Rb3NaTe2 (Ibam)
functional: ML-r2SCAN+rVV10
hole mass: 3.8 m_e

Ti5V4O16 (Pmma)
functional: ML-r2SCAN+U
hole mass: 10.0 m_e

rhombohedral CaSn$_2$(OH)$_6$ (R$\bar{3}$)
functional: ML-HSE06 with spin-orbit coupling where it matters, averaged at 300 K, over all directions
mean hole mass in HSE06: 1.33 mₑ

monoclinic Sr$_3$ScAg$_5$Ge$_2$S$_{11}$ (P2$_1$)
functional: ML-DFT (r2SCAN)
hole mass: 0.76 m_e

monoclinic LuPO$_4$ (C2)
functional: ML-DFT (r2SCAN)
hole mass: 3.7 m_e

monoclinic Ca$_6$Hg$_3$TeSe$_8$ (P2$_1$/c)
functional: ML-r2SCAN+rVV10
hole mass: 0.85 m_e

cubic NaBa$_2$PuO$_6$ (Fm$\bar{3}$m)
functional: ML-DFT (r2SCAN)
hole mass: 3.8 m_e

rhombohedral KIn$_2$F$_7$ (R$\bar{3}$m)
functional: ML-DFT (r2SCAN)
hole mass: 10.3 m_e

Pb2PtO4 (Pbam)
functional: ML-DFT (r2SCAN)
hole mass: 1.36 m_e

cubic Mg$_3$HgSe$_4$ (P$\bar{4}$3m)
functional: ML-r2SCAN, without spin-orbit coupling, averaged at 300 K, over all directions
mean hole mass: 1.21 mₑ

monoclinic Gd$_3$NbW$_2$O$_{12}$ (C2/m)
functional: ML-r2SCAN+U
hole mass: 5.7 m_e

monoclinic Ta$_2$CO$_7$ (Cm)
functional: ML-DFT (r2SCAN)
hole mass: 3.7 m_e

triclinic Ba$_2$HfTcO$_6$ (P$\bar{1}$)
functional: ML-DFT (r2SCAN)
hole mass: 2.89 m_e

monoclinic K$_5$AuCl$_4$ (C2/m)
functional: ML-r2SCAN+rVV10
hole mass: 3.5 m_e

triclinic C$_6$H$_{28}$Sb$_4$N$_2$B$_{20}$Zn$_4$ (P$\bar{1}$)
functional: ML-r2SCAN+rVV10
hole mass: 2.68 m_e

monoclinic PbS$_3$ (P2$_1$/m)
functional: ML-r2SCAN+rVV10
hole mass: 0.34 m_e

monoclinic Th(NO$_3$)$_2$(OH)$_2$·2H$_2$O (C2/c)
functional: ML-r2SCAN+rVV10
hole mass: 19.2 m_e

Rb2CaThMo3O13 (P-1)
functional: ML-DFT (r2SCAN)
hole mass: 16.3 m_e

tetragonal CsK(SH)$_2$ (I4/m)
functional: ML-DFT (r2SCAN)
hole mass: 2.49 m_e

monoclinic Na(C$_2$H$_5$O$_2$N)(NO$_3$) (Cc)
functional: ML-DFT (r2SCAN)
hole mass: 11.3 m_e

monoclinic VP$_2$S$_7$ (P2$_1$/c)
functional: ML-r2SCAN+U
hole mass: 4.8 m_e

cubic MgAsS (P2$_1$3)
functional: ML-HSE06 with spin-orbit coupling where it matters, averaged at 300 K, over all directions
mean hole mass in HSE06: 1.18 mₑ

Ag2GeTeSe2 (Cmc21)
functional: ML-DFT (r2SCAN)
hole mass: 0.85 m_e

triclinic Be$_3$Al$_2$Ga$_4$C$_6$ (P1)
functional: ML-DFT (r2SCAN)
hole mass: 0.64 m_e